formula & symmetry & case & method & c-axis lattice thermal conductivity [W/(m·K)] \\
\hline
tetragonal BaNdAlO$_4$ & I4mm & T = 300 K & ML-r2SCAN & 5.3 \\
orthorhombic GaSbO$_4$ & Pnc2 & T = 300 K & ML-r²SCAN+U & 15.5 \\
orthorhombic Rb$_2$Co$_3$S$_4$ & Fmmm & T = 300 K & ML-r²SCAN+rVV10 & 0.72 \\
rhombohedral Eu$_4$B$_3$P$_3$N$_{10}$Cl$_2$ & R-3m & T = 300 K & ML-r2SCAN & 1.46 \\
rhombohedral KSb(AsO$_4$)$_2$ & R-3 & T = 300 K & ML-r2SCAN & 0.64 \\
triclinic Ni(NO$_3$)$_2$ & P-1 & T = 300 K & ML-r2SCAN & 3.23 \\
orthorhombic BaIF & Pnma & T = 300 K & ML-r²SCAN+rVV10 & 1.23 \\
monoclinic BaSr$_3$Al$_2$Ge$_2$N$_2$ & P2$_1$/m & T = 300 K & ML-r²SCAN+rVV10 & 2.09 \\
rhombohedral KGa(SO$_4$)$_2$ & R-3 & T = 300 K & ML-r2SCAN & 1.22 \\
rhombohedral SrAl$_2$Sb$_2$O$_7$ & R32 & T = 300 K & ML-r2SCAN & 2.88 \\
monoclinic MgLa$_2$S$_4$ & C2/m & T = 300 K & ML-r²SCAN+rVV10 & 1.82 \\
monoclinic YMnGaO$_5$ & C2/c & T = 300 K & ML-r²SCAN+U & 8.2 \\
tetragonal ZnPtTeO$_6$ & P4$_2$nm & T = 300 K & ML-r2SCAN & 19.0 \\
tetragonal La$_{12}$Mg$_5$V$_4$S$_{18}$O$_9$ & I-4m2 & T = 300 K & ML-r2SCAN & 1.81 \\
monoclinic Rb$_2$Ge$_2$S$_5$ & C2/c & T = 300 K & ML-r²SCAN+rVV10 & 0.44 \\
monoclinic Mg$_2$MnS$_3$ & Cc & T = 300 K & ML-r2SCAN & 15.8 \\
trigonal PdGeSiO$_6$ & P-31c & T = 300 K & ML-r2SCAN & 29.9 \\
tetragonal Ag$_4$GeO$_4$ & P4$_2$/n & T = 300 K & ML-r2SCAN & 1.17 \\
monoclinic ScMn$_3$PdO$_4$F$_8$ & Pc & T = 300 K & ML-r²SCAN+U & 4.5 \\
monoclinic Ba$_5$SrTe$_6$MoSe$_3$ & C2/m & T = 300 K & ML-r²SCAN+rVV10 & 0.99 \\
monoclinic Ge$_2$IrO$_6$ & C2/c & T = 300 K & ML-r2SCAN & 8.8 \\
monoclinic Gd$_3$Sc$_2$Fe$_5$O$_{15}$ & P2 & T = 300 K & ML-r²SCAN+U & 5.1 \\
monoclinic Cu$_2$CdSiS$_4$ & P2/m & T = 300 K & ML-r2SCAN & 1.88 \\
monoclinic MgGa$_{11}$Nb$_3$O$_{24}$ & Cm & T = 300 K & ML-r2SCAN & 4.7 \\
monoclinic AgGa$_4$P$_3$Se$_2$ & P2 & T = 300 K & ML-r2SCAN & 1.25 \\
rhombohedral SrNi$_4$O$_8$ & R-3m & T = 300 K & ML-r²SCAN+U & 5.0 \\
monoclinic CaNbSiSnO$_7$ & C2 & T = 300 K & ML-r2SCAN & 2.19 \\
CrSiCl6 & P-1 & at 300 K & ML-r²SCAN+U & 1.09 \\
monoclinic CsTi$_2$Cl$_7$ & P2$_1$/m & T = 300 K & ML-r²SCAN+U+rVV10 & 0.67 \\
Sr2LuRuO6 & P21/c & at 300 K & ML-r2SCAN & 3.49 \\
tetragonal MgMn$_3$Zn$_4$S$_8$ & P-4m2 & T = 300 K & ML-r2SCAN & 16.7 \\
rhombohedral Rb$_2$TiW$_3$O$_{12}$ & R-3m & T = 300 K & ML-r2SCAN & 2.21 \\